Rough figures, taken from calculations and perturbed at random

With approximate HSE06, we obtain for a vacant Ca site in the first coordination shell of the La_Ca substitutional defect in cubic CaF2 (remark: the host may rearrange around La_Ca–v_Ca(+2); a lower state of La_Ca–v_Ca(+2) may be missing; the host may rearrange around v_Ca(+1); a lower state of v_Ca(+1) may be missing) a complex binding energy for total charge +2 of -0.21 eV.
With approximate HSE06, we obtain for Cl on C's site next to interstitial O in 4H-SiC a Fermi-level-dependent binding energy at the valence band's top of -0.34 eV.
With approximate HSE06, we obtain for the 1NN complex of the B_Al substitutional defect with a vacancy left by a missing N atom in w-AlN (remark: B_Al–v_N can rearrange into a lower defect) a binding energy of the complex formed via B_Al(0) + v_N(+3) → B_Al–v_N(+3) of 2.23 eV.
With approximate HSE06, we obtain for interstitial H next to interstitial H in cubic Sc2O3 [Ia-3] a binding energy (positive if they attract) (H_i(-1) + H_i(-1) → H_i–H_i(-2)) of -0.56 eV.
Calculations on silicon replacing a zirconium atom next to a hydrogen interstitial in monoclinic ZrO2 with approximate HSE06 yield a E_B (neutral) of 0.73 eV.
Calculations on a F atom occupying an O site next to F on the O site in rock-salt MgO with approximate HSE06 yield a binding energy (positive if they attract) (F_O(+1) + F_O(+1) → F_O–F_O(+2)) of -0.16 eV.
Calculations on Lu on Hf's site next to interstitial F in monoclinic HfO2 with approximate HSE06 (remark: Lu_Hf–F_i can rearrange into a lower defect; F_i can rearrange into a lower defect) yield a Fermi-level-dependent binding energy at the conduction band's bottom of 0.08 eV.
With approximate HSE06, we obtain for a nearest-neighbor pair of Si replacing a Hf atom and a Si_Hf substitution in hafnon, HfSiO4 (remark: some electrons of Si_Hf–Si_Hf(-4) may be the host's own; Si_Hf–Si_Hf(-4) may not be converged) a binding energy associated with Si_Hf(-2) + Si_Hf(-2) → Si_Hf–Si_Hf(-4) of 0.65 eV.
Calculations on the Si_Hf-O_i pair in Hf0.5Zr0.5O2 in hafnia's polar orthorhombic form, with Hf and Zr in alternate (001) planes with approximate HSE06 (remark: some electrons of Si_Hf–O_i(-4) may be the host's own; Si_Hf–O_i(-4) may not be converged; some electrons of Si_Hf(-2) may be the host's own) yield a binding energy for Si_Hf(-2) + O_i(-2) → Si_Hf–O_i(-4) of 0.16 eV.
Calculations on a nearest-neighbor pair of calcium replacing a gallium atom and aluminum replacing a gallium atom in β-Ga2O3 with approximate HSE06 yield a binding energy of the complex formed via Al_Ga(0) + Ca_Ga(0) → Al_Ga–Ca_Ga(0) of 0.21 eV.
Calculations on an Al atom occupying a Zn site paired with Al on the Zn site in zinc-blende ZnS with approximate HSE06 yield a binding energy of the complex formed via Al_Zn(+1) + Al_Zn(+1) → Al_Zn–Al_Zn(+2) of -0.87 eV.
Calculations on Mg substituting for Ga with a vacancy left by a missing As atom as its nearest neighbour in zinc-blende GaAs with approximate HSE06 (remark: v_As can rearrange into a lower defect) yield a complex binding energy, Mg_Ga(-1) + v_As(+3) → Mg_Ga–v_As(+2) of 1.27 eV.
With approximate HSE06, we obtain for a complex of Ga in place of one Cd atom and Ga substituting for Cd in zinc-blende CdTe a binding energy (positive if they attract) (between neutral defects) of 0.37 eV.
With approximate HSE06, we obtain for the In-on-Si substitution paired with the C-on-Si substitution at nearest-neighbour distance in diamond cubic Si a binding energy of the complex formed via C_Si(0) + In_Si(-1) → C_Si–In_Si(-1) of 0.75 eV.
With approximate HSE06, we obtain for the N_O-F_i pair in bixbyite In2O3 (remark: N_O–F_i can rearrange into a lower defect; F_i can rearrange into a lower defect) a defect-pair binding energy for N_O(-1) + F_i(-1) → N_O–F_i(-2) of -0.62 eV.
Calculations on the P_Si-F_i complex in zinc-blende SiGe [F-43m] (an ordered alloy) with approximate HSE06 (remark: P_Si–F_i(+2) can rearrange into a lower defect; P_Si(+1) can rearrange into a lower defect; F_i(+1) can rearrange into a lower defect; F_i can rearrange into a lower defect) yield an energy released by the reaction P_Si(+1) + F_i(+1) → P_Si–F_i(+2) of -0.34 eV.